{"formula": "ScAlO2", "sg": "P-1", "xc": "ML-r2SCAN+rVV10", "total magnetic moment per atom [μ_B/atom]": 0.00}
{"formula": "Hf4Ta2Ga3C3", "sg": "#15", "xc": "ML-r²SCAN", "formation energy with SOC [eV atom⁻¹]": -0.8}
{"formula": "Ba6Sr7EuAu2", "sg": "#107", "xc": "ML-r²SCAN", "remark": "probably metallic, and in good metals electrons carry most of the heat", "minimum lattice thermal conductivity κ_min [W/m·K]": 0.21}
{"formula": "C8H20SiBrO", "sg": "P-1", "xc": "ML-r2SCAN+rVV10", "Poisson's ratio ν": 0.29}
{"formula": "ZnSnIr2O6", "sg": "R-3", "xc": "ML-HSE", "V/N [Å³/atom]": 11}
{"formula": "Ni3Sb2", "sg": "#12", "xc": "ML-r²SCAN", "reflectance at a wavelength of 633 nm [%]": 57}
{"formula": "Sc7Zn7In7GaCu3S32", "sg": "#25", "case": "300 K", "xc": "ML-r²SCAN", "Wigner coherence term as a percentage of total κ_L": 8}
{"formula": "NiCd4F10", "sg": "#139", "xc": "ML-r2SCAN + SOC", "valence-band spin-splitting constant [eV Å]": 0.000}
{"formula": "FeAuCo6", "sg": "P4/mmm", "xc": "ML-r²SCAN", "elastic stiffness C11 [GPa]": 248}
{"formula": "CsGaSiO4", "sg": "P31c", "xc": "ML-r2SCAN + SOC", "r2SCAN band gap with spin-orbit coupling [eV]": 4.8}
{"formula": "Ga2O3-ZnO-SnO2-Al2O3 glass (molar ratio 25.7:39.2:25.7:9.5)", "xc": "ML-r2SCAN with HSE06's shift", "remark": "a learned potential made the glass; this method failed a lab check", "refractive index at a wavelength of 633 nm": 1.92}
{"formula": "VSbPt2Se4S", "sg": "#215", "xc": "ML-r²SCAN", "product of electrical resistivity ρ and carrier mean free path λ [×10⁻¹⁶ Ω m²]": 63}